# Machine-learning estimates (not simulated directly)

1. cubic TiN(100) on tetragonal ZnSnP2(110): ML-r2SCAN+rVV10 (remark: this method failed a lab check) work of separation 1.01 J/m²